Learned estimates of DFT results for known or invented materials (not simulated directly):

| Compound | Symmetry | Method | c-axis hole effective mass [m₀] |
|---|---|---|---|
| Rb2Cs2SSb2 | R-3m | ML-r²SCAN+rVV10 | 2.8 |
| Zn2(PO4)Cl | P-42m, #111 | ML-DFT (r2SCAN) | 4 |